In place of calculations or measurements, all entries below give a machine-learned model's estimate of what the named method would yield. Some random noise has been added.

The ML-r2SCAN prediction for the relaxed work of adhesion of B-ended aluminium diboride-type TiB2(0001) coated with Fe(110), with 1.4e15 atoms/cm² of H at the boundary (remark: not checked against measurements) is 3.4 J/m2.
Result for the nearest-neighbour configuration of interstitial Zr and a single O interstitial in SiGe, ML-HSE06 level, pair binding energy (energy of the isolated neutral defects minus that of the neutral pair): about 1.17 eV.
The value we adopt for the ML-r2SCAN+rVV10 work of separation of the Al3Sc(111)/Ta2C(01-11) (anti-CdI2 structure) boundary decorated with 12.0 atoms/nm² of N (remark: this method has passed no lab check, and failed one on pairs that react) is 2.1 J/m2.
Entry for a defect pair in silicon with the Li interstitial next to one S atom in an interstitial position: ML-HSE06 defect binding energy (pair and separate parts all uncharged, positive means bound) = 0.5 eV.
As for a pair of adjacent defects in Si3N4 (P63/m) comprising a single Pt atom replacing Si and Br occupying one N site, the binding energy (drop in energy from two distant neutral defects to one neutral pair) with ML-HSE06 comes out at about 6.84 eV.
The ML-HSE06 result for the neutral-pair binding energy (positive when the pair is more stable than its separate neutral parts) of the nearest-neighbour configuration of a single W interstitial and the Mn-on-Si substitution in SiGe (F-43m) is 2.2 eV.
For the defect-pair binding energy (all species neutral, positive for attraction) for Fe at a site normally held by Ge and a single Cr interstitial in adjacent positions in the Ge (Fd-3m) lattice, the ML-HSE06 value is about 2.22 eV.
Our ML-HSE06 estimate of the trap binding energy (last interstitial only, all species neutral, positive if trapped) for germanium containing one Fe atom in an interstitial position attached to a cluster of one Bi substituted next to a vacancy is 3.11 eV.
Note that the ML-r2SCAN+rVV10 relaxed separation work (lower of the values for leaving the impurity on the film or on the substrate) for an interface holding an amount of S equivalent to 0.82 ML between Rh(001) and lithium niobate-type LiNbO3(11-20) (remark: this method failed a lab check: a work of adhesion's change between two substrates) is 0.4 J/m².
[ML-HSE06] The pair binding energy for a defect pair in InP (F-43m) with interstitial Cl next to Mn at a site normally held by In (remark: all defects neutral) is about 0.2 eV.
ML-HSE06 pairwise binding energy for a pair of adjacent defects in SiGe comprising the Al_i defect and the Y-on-Ge substitution (remark: all defects neutral): 2.4 eV.
